# Values estimated by a neural network

When amorphous Zr89Al11 oxynitride with 5% N is calculated with ML-r2SCAN+rVV10 (remark: a learned potential made the glass), the Young's modulus E is 143 GPa.
We ran ML-r2SCAN+rVV10 on amorphous Hf54Mg27Si19 oxide (remark: a learned potential made the glass) and found that its Young's modulus E is 129 GPa.
When amorphous Ti–Nb–O (24 at.% Ti, 8 at.% Nb and 68 at.% O) is calculated with ML-r2SCAN+rVV10 (remark: a learned potential made the glass), the Young's modulus E is 109 GPa.
When amorphous GeAsSbTe (atomic ratio Ge:As:Sb:Te = 25:14:6:55) is calculated with ML-r2SCAN+rVV10 (remark: a learned potential made the glass), the Young's modulus E is 22.3 GPa.
We ran ML-r2SCAN+rVV10 on amorphous Hf–Ti–Al–O (14.7 at.% Hf, 10.8 at.% Ti, 9.4 at.% Al and 65.1 at.% O) (remark: a learned potential made the glass) and found that its Young's modulus E is 143 GPa.
When amorphous C:H (68 at.% C and 32 at.% H, 1.693 g/cm3) is calculated with ML-r2SCAN+rVV10 (remark: a learned potential made the glass), the Young's modulus E is 101 GPa.
When amorphous Hf–Y–O–N (21.4 at.% Hf, 18.2 at.% Y, 41.1 at.% O and 19.3 at.% N) is calculated with ML-r2SCAN+rVV10 (remark: a learned potential made the glass), the Young's modulus E is 131 GPa.
When amorphous Y–Zr–Al–O (24.1 at.% Y, 8.8 at.% Zr, 5.4 at.% Al and 61.8 at.% O) is calculated with ML-r2SCAN+rVV10 (remark: a learned potential made the glass), the Young's modulus E is 122 GPa.
When amorphous AlNH (atomic ratio Al:N:H = 67:15:18, 2.004 g/cm3) is calculated with ML-r2SCAN+rVV10 (remark: a learned potential made the glass), the Young's modulus E is 92 GPa.
We ran ML-r2SCAN+rVV10 on amorphous Sn–Zn–In–O (16 at.% Sn, 11.7 at.% Zn, 11.4 at.% In and 60.9 at.% O) (remark: a learned potential made the glass) and found that its Young's modulus E is 114 GPa.
We ran ML-r2SCAN meta-GGA on amorphous TiZrN (atomic ratio Ti:Zr:N = 36:34:30) (remark: a learned potential made the glass; the modulus is about 15% above a fully relaxed glass's) and found that its Young's modulus E is 156 GPa.
When amorphous In–Sn–Si–O (15.4 at.% In, 15.4 at.% Sn, 5 at.% Si and 64.1 at.% O) is calculated with ML-r2SCAN+rVV10 (remark: a learned potential made the glass), the Young's modulus E is 109 GPa.